Machine-learning estimates, not calculations

With ML-estimated HSE06, we obtain for the nearest-neighbour pair of one Ga atom in an interstitial position and Cl substituting for N in wurtzite GaN (space group P63mc) a binding energy, neutral complex from neutral partners of 0.68 eV.

With ML-predicted HSE06, we obtain for Ge at a Si site paired with Ta replacing a Si atom in beta-Si3N4 (space group P63/m) an energy released by the reaction Ge_Si(-2) + Ta_Si(0) → Ge_Si–Ta_Si(-2) of 1.02 eV.

With surrogate HSE06, we obtain for a complex of La at a Hf site and a W_Hf substitution in HfO2 (space group Pca21) a pair binding energy at total charge -7 of -0.34 eV.

With ML-estimated HSE06, we obtain for C on P's site next to Hf on In's site in zinc-blende InP a charge-neutral pair binding energy of 1.77 eV.